Machine-learning estimates, not calculations

The La-on-Zr substitution as a nearest neighbour of S at a site normally held by O in monoclinic ZrO2 [P21/c] was studied in estimated HSE06, where its fixed-charge binding energy (q = +3) equals 1.25 eV.